Estimated by a model fitted to DFT

{"formula": "TiAl (101) coating on Pt-terminated PtCoO2 (0001) (delafossite structure)", "xc": "estimated r²SCAN+rVV10", "remark": "this method has passed no lab check, and failed one on pairs that react", "interfacial work of separation [J m-2]": 6.53}
{"formula": "Amm2 KNbO3(010) on P42/mnm SnO2(100)", "xc": "estimated r²SCAN+rVV10", "interfacial work of separation [J m-2]": 1.37}
{"formula": "monoclinic MoO2 (010)/cubic Ge (100) interface", "xc": "estimated r²SCAN+rVV10", "remark": "this method failed a lab check: work of separation", "interfacial work of separation [J m-2]": 1.33}
{"formula": "cubic NdPt2 (110)/cubic SiC2N4 (110) interface", "xc": "estimated r²SCAN+rVV10", "remark": "this method failed a lab check: work of separation", "interfacial work of separation [J m-2]": 1.02}